Predictions of a model fitted to DFT for possibly hypothetical materials (not first-principles results).

ML-r²SCAN predicts that Ga3 Mn3 Rh2 Zn6 (space group P-4m2) has a shear modulus of elasticity of 51 GPa. ML-r2SCAN with HSE06 band edges gives a N-for-Te substitution (NTe) in Rh1 Si1 Te1 (space group Pbca) (remark: further charges may be stable) an ε(0/1-) − Ev of 0.28 eV. ML-r²SCAN gives Ba2 Pd1 Zn5 (space group Cmcm) an estimated bandgap of 0.00 eV. ML-r²SCAN predicts that Ag2 Li5 Tl5 (space group R-3m) has a shear modulus of elasticity of 13.2 GPa.